Surrogate-model predictions for known or invented materials

Within ML-r2SCAN meta-GGA, Sc3Pt3Al2 [P63/mcm, #193] is found to have a predicted band gap of 0.00 eV.
Within ML-r2SCAN meta-GGA, amorphous Fe52P24Hf24 (remark: a learned potential made the glass) is found to have a mass density of 9.46 g/cm3.
the interface between CoTc and amorphous HfO2, with 4.5 interfacial O atoms per nm² was studied in ML-r2SCAN meta-GGA (remark: a learned potential made the glass), where its ideal work of separation with unrelaxed surfaces equals 2.67 J/m².
the β-Al0.25In0.5Ga1.25O3/β-Ga1.75Al0.25O3 interface, pseudomorphic on β-AlIn0.5Ga0.5O3(−201) was studied in an ML model of a dielectric-dependent hybrid+SOC (remark: this method failed a lab check), where its hole barrier from β-Al0.25In0.5Ga1.25O3 into β-Al0.25Ga1.75O3 equals 0.28 eV.
Within ML-HSE06 hybrid DFT, Mg on Ga's site in MgZn2GaN3 [R3m] (remark: further charges may be stable) is found to have an E(+/0) - E_VBM of 0.01 eV.
Within ML-r2SCAN+rVV10 with HSE06 band edges, the 1L GaSe/TiTe2 interface (remark: this method failed a lab check) is found to have a barrier height Φ_Bn of 1.58 eV.
The (210) surface of Mg3Zn [Pm-3n, #223] was studied in ML-r2SCAN+rVV10, where its work function Φ equals 3.83 eV.
The (201) surface of MnCo2Pd3 [Cmmm, #65] was studied in ML-RPBE, where its RPBE E_ad(CH3) equals 0.83 eV.
Within ML-r2SCAN meta-GGA, the (10-11) surface of ErMgPO [R-3m, #166] (from the bulk band edges) (remark: 4f levels left out) is found to have an E_vac − E_VBM of 3.75 eV.
Within ML-r2SCAN+rVV10, amorphous Ge37In27Se36 (remark: a learned potential made the glass) is found to have a ΔE_f of -0.21 eV per atom.
CuAu (101) bonded to berlinite-structured AlPO4 (10−12) was studied in ML-r2SCAN+rVV10 (remark: this method failed a lab check), where its reversible work per unit area to separate the interface into two free surfaces equals 0.50 J/m².
Pt solute in Ti at 900 K was studied in ML-r2SCAN meta-GGA, where its ΔG_seg at grain boundaries equals -0.42 eV.
Pd8Au2Ge [C2/m, #12] was studied in ML-r2SCAN meta-GGA, where its E_form equals -0.19 eV per atom.
Within ML-r2SCAN+rVV10, SrZn2As2 (0001)/Ge (100) (remark: this method failed a lab check) is found to have a work per unit area to separate the interface into two free surfaces of 1.14 J/m².
an YIr2/O-terminated diamond (001) Schottky junction was studied in ML-r2SCAN meta-GGA, where its interfacial energy γ equals -2.98 J/m².
C6H4B2Si2SeCl6 [C2/c, #15] was studied in ML-r2SCAN meta-GGA, where its r2SCAN-calculated ε_inf equals 2.92.
BaCaAs4O8 [P21/c, #14] was studied in ML-r2SCAN+rVV10, where its modulus of rigidity equals 20.8 GPa.
The neutral N vacancy (VN) in CsAsN2 [Fd-3m, #227] (N-rich) was studied in ML-r2SCAN meta-GGA, where its formation energy E_f equals 0.97 eV.
Within ML-r2SCAN with HSE06 band edges, an As antisite on the Ga site (AsGa) in Ga19SbAs20 [I-4, #82] (under the most favorable growth conditions for the defect) (remark: further charges may be stable) is found to have an energy of defect formation with the Fermi level at the gap centre of 1.75 eV.
Within ML-r2SCAN with HSE06 band edges, a substitutional S impurity at the O site (S(O)) in V2O5 [Fdd2, #43] (under the most favorable growth conditions for the defect) (remark: further charges may be stable) is found to have an energy of defect formation with the Fermi level at the gap centre of 1.48 eV.
Within ML-r2SCAN meta-GGA, Li5NbO5 [C2/c, #15] (remark: without LO-TO splitting) is found to have a highest phonon wavenumber at q = 0 (without LO–TO splitting) of 808 cm^-1.
Within ML-HSE06 hybrid DFT, the F vacancy (VF) in CsLi3Ti2F12 [P321, #150] (remark: further charges may be stable) is found to have an E(0/-) - E_VBM of 7.24 eV.
Within ML-r2SCAN meta-GGA, Y2Pd3Si2 [P-3] is found to have a plasma frequency of 2.80 eV.
Within ML-r2SCAN+rVV10, I-4 ZnGa2Se4(100) on P4/nmm CaHI(001) (remark: this method failed a lab check) is found to have a work per unit area to separate the interface into two free surfaces of 0.12 J/m².